Machine-learning estimates, not calculations

At the estimated HSE level, Hf on In's site next to interstitial Cu in bixbyite In2O3 [Ia-3] (remark: shallow levels aren't counted) shows a charge-state transition level (3+/2+) referenced to the VBM of 1.02 eV.
According to ML-predicted HSE, the Ni_Ga-Fe_Ga associate in beta-gallium oxide (remark: shallow levels aren't counted) has a charge-state transition level (+/0) referenced to the VBM of 1.02 eV.
At the estimated HSE level, K on Y's site next to a vacancy of Y in cubic Y2O3 [Ia-3] (remark: shallow levels aren't counted) shows a charge-state transition level (-/2-) referenced to the VBM of 1.8 eV.
At the ML-HSE level, In on Zr's site next to interstitial Li in HfZrO4 [Pc] (an ordered alloy) (remark: shallow levels aren't counted) shows a charge-state transition level (+/0) referenced to the VBM of 0.49 eV.
At the ML-predicted HSE level, vanadium (V, which isn't a vacancy) on C's site next to a vacancy of C in 4H-SiC [P63mc] (remark: shallow levels aren't counted) shows a charge-state transition level (2+/+) referenced to the VBM of 1.01 eV.
At the ML-predicted HSE level, the Cl_i-F_As associate in gallium arsenide (remark: shallow levels aren't counted) shows a charge-state transition level (+/-) referenced to the VBM of 1.11 eV.
At the estimated HSE level, P on La's site next to Zn on La's site in hexagonal La2O3 [P-3m1] (remark: shallow levels aren't counted) shows a charge-state transition level (-/3-) referenced to the VBM of 4.45 eV.
At the ML-estimated HSE level, S on F's site next to interstitial Ni in CaF2 [Fm-3m] (remark: shallow levels aren't counted) shows a charge-state transition level (0/-) referenced to the VBM of 5.92 eV.
At the ML-HSE level, the Co_i-C_O associate in m-hafnium oxide (remark: shallow levels aren't counted) shows a charge-state transition level (3+/+) referenced to the VBM of 2.43 eV.
At the ML-predicted HSE level, the N_i-Sr_Ge associate in tetragonal germanium dioxide (remark: shallow levels aren't counted) shows a charge-state transition level (-/2-) referenced to the VBM of 3.07 eV.
At the surrogate HSE level, the Mn_Si-F_O associate in zircon-type hafnium silicate (remark: shallow levels aren't counted) shows a charge-state transition level (+/0) referenced to the VBM of 2.43 eV.
At the ML-estimated HSE level, interstitial Co next to interstitial F in monoclinic ZrO2 [P21/c] (remark: shallow levels aren't counted) shows a charge-state transition level (2+/+) referenced to the VBM of 1.35 eV.
At the ML-estimated HSE level, the Li_i-Br_O associate in quartz (silica) [P3_221, no. 154] (remark: shallow levels aren't counted) shows a charge-state transition level (0/2-) referenced to the VBM of 7.55 eV.
According to ML-estimated HSE, the Re_Mg-Ga_Mg associate in magnesium oxide (remark: shallow levels aren't counted) has a charge-state transition level (+/0) referenced to the VBM of 5.23 eV.
At the surrogate HSE level, the Si_Zn-C_Zn associate in zinc telluride (remark: shallow levels aren't counted) shows a charge-state transition level (4+/2+) referenced to the VBM of 0.14 eV.
At the surrogate HSE level, the Nb_Sn-C_O associate in rutile tin dioxide [P4_2/mnm, no. 136] (remark: shallow levels aren't counted) shows a charge-state transition level (0/-) referenced to the VBM of 2.84 eV.